Approximate values from a learned model for real and hypothetical materials (not simulated directly).

Calculations on Zr3Co2Cu2Si10Ni (P1) with ML-r2SCAN yield an atomic volume of 14 Å^3/atom.

With ML-r2SCAN, we obtain for AlNiGa2 (Cmcm) a square root of the mean-square Fermi velocity of 9 ×10⁵ m/s.

Calculations on ordered Sr0.5Ca0.5O2 (P-1) with ML-r2SCAN yield a c_v at 298 K of 0.64 J/(g K).

With ML-r2SCAN+rVV10 shifted to the HSE06 gap, we obtain for C7H6HgCl2S2 (P21/c) a direct absorption onset at α = 1 μm⁻¹ of 3.9 eV.